# Learned estimates of DFT results for known or invented materials (not calculations)

According to ML-r2SCAN meta-GGA, ZrTiSe₃ (C2/m, monoclinic) has an interband imaginary permittivity ε″ at 1 eV of 13.9.

At the ML-r2SCAN meta-GGA level, NbP₃Pd₄ (Pbcn, orthorhombic) shows an interband imaginary permittivity ε″ at 1 eV of 37.9.

At the ML-r2SCAN meta-GGA level, Sr₃Ca₅Co₁₈B₈Pd₆Pt₄ (P4/nmm, tetragonal) shows an interband imaginary permittivity ε″ at 1 eV of 34.3.

According to ML-r2SCAN meta-GGA, Y₃Ir₉Si₂Sb₃ (P6̄2m, hexagonal) has an interband imaginary permittivity ε″ at 1 eV of 27.2.

According to ML-r2SCAN meta-GGA, BaAl₂ (C2/m, monoclinic) has an interband imaginary permittivity ε″ at 1 eV of 21.3.

At the ML-r2SCAN meta-GGA level, SrLa4Al2Pt2 (C2/m) shows an interband imaginary permittivity ε″ at 1 eV of 34.8.

At the ML-r2SCAN meta-GGA level, ScZnSn (P6₃/mmc, hexagonal) shows an interband imaginary permittivity ε″ at 1 eV of 29.8.

At the ML-r2SCAN meta-GGA level, Ni7SnAs2Te2 (I4/mmm) shows an interband imaginary permittivity ε″ at 1 eV of 47.9.

At the ML-r2SCAN meta-GGA level, La₅FeZn₄ (P4/mmm, tetragonal) shows an interband imaginary permittivity ε″ at 1 eV of 36.1.

According to ML-r2SCAN meta-GGA, CaMgAl₂ (Fm3̄m, cubic) has an interband imaginary permittivity ε″ at 1 eV of 44.6.

At the ML-r2SCAN meta-GGA level, YAu₃ (Pmmn, orthorhombic) shows an interband imaginary permittivity ε″ at 1 eV of 37.9.

According to ML-r2SCAN meta-GGA, V₁₁S₁₆ (I4₁/a, tetragonal) has an interband imaginary permittivity ε″ at 1 eV of 10.5.

At the ML-r2SCAN meta-GGA level, PLa₂Zn (R3̄m, rhombohedral) shows an interband imaginary permittivity ε″ at 1 eV of 26.4.

At the ML-r2SCAN meta-GGA level, IrPd₂Au₅ (I4/mmm, tetragonal) shows an interband imaginary permittivity ε″ at 1 eV of 47.9.

At the ML-r2SCAN meta-GGA level, W₂Sn₅ (P4/mbm, tetragonal) shows an interband imaginary permittivity ε″ at 1 eV of 34.7.

According to ML-r2SCAN meta-GGA, Mg₃ScRh₂ (P4/nmm, tetragonal) has an interband imaginary permittivity ε″ at 1 eV of 37.4.

At the ML-r2SCAN meta-GGA level, La₂PdIn₃ (P6₃/mmc, hexagonal) shows an interband imaginary permittivity ε″ at 1 eV of 35.8.

At the ML-r2SCAN meta-GGA level, La₂₄ZnGa₃Ag₂₀ (Immm, orthorhombic) shows an interband imaginary permittivity ε″ at 1 eV of 31.7.

According to ML-r2SCAN meta-GGA, BiW₆Se₈ (R3̄, rhombohedral) has an interband imaginary permittivity ε″ at 1 eV of 6.6.

According to ML-r2SCAN meta-GGA, Ta8NiGe2 (C2/m) has an interband imaginary permittivity ε″ at 1 eV of 45.1.

According to ML-r2SCAN+rVV10, HoTe₃ (holmium tritelluride) (Cmcm, orthorhombic) has an interband imaginary permittivity ε″ at 1 eV of 12.4.

According to ML-r2SCAN meta-GGA, K₃Cd₄Br₁₂ (Im3̄, cubic) has an interband imaginary permittivity ε″ at 1 eV of 0.331.

At the ML-r2SCAN meta-GGA level, YGe₅ (Cm, monoclinic) shows an interband imaginary permittivity ε″ at 1 eV of 36.7.

According to ML-r2SCAN meta-GGA, Zr₃CAuSbAl₃ (P6̄, hexagonal) has an interband imaginary permittivity ε″ at 1 eV of 31.6.